Estimated by a model fitted to DFT

Q: What does ML-estimated r²SCAN+rVV10 give for Ti$_{2}$C(111) [Fd-3m] with a RuO$_{2}$(101) [P4$_{2}$/mnm] overlayer?
A: The work of separation is 6.46 J/m².

Task: estimate the ML-estimated r²SCAN+rVV10 result for Mo$_{2}$N(101) [I4$_{1}$/amd] with a ThTe(111) [Pm-3m] overlayer.
Answer: work of separation 3.28 J/m²